Approximate values from a learned model for materials that may not exist:

When TlAlS<sub>3</sub>O<sub>10</sub>F<sub>4</sub> in Cc, no. 9 is calculated with ML-r2SCAN+rVV10, averaged at 300 K, the ⟨m<sub>h</sub>*⟩ is 9 m₀.

When BiNd<sub>3</sub>O<sub>6</sub> in R-3, no. 148 is calculated with ML-r2SCAN meta-GGA, the m<sub>h</sub> is 3 m₀.

When CsRuC<sub>3</sub>N<sub>3</sub> in I-43m, no. 217 is calculated with ML-r2SCAN+rVV10, the m<sub>h</sub> is 2.0 m₀.

We ran ML-r2SCAN+U on Cu3(PO4)2 in P21/c and found that its m<sub>h</sub> is 6 m₀.

When Ga<sub>7</sub>Ta<sub>2</sub>LiTeS<sub>9</sub> in P-1, no. 2 is calculated with ML-r2SCAN meta-GGA, the m<sub>h</sub> is 1.3 m₀.

We ran ML-r2SCAN+U on Co<sub>2</sub>CaBa<sub>2</sub>O<sub>6</sub> in R-3m, no. 166 and found that its m<sub>h</sub> is 4 m₀.

We ran ML-r2SCAN+rVV10 on BrO<sub>2</sub>F in C222<sub>1</sub>, no. 20 and found that its m<sub>h</sub> is 2.5 m₀.

We ran ML-r2SCAN+rVV10 on C<sub>7</sub>H<sub>14</sub>O<sub>6</sub>P<sub>2</sub> in C2/c, no. 15 and found that its m<sub>h</sub> is 12 m₀.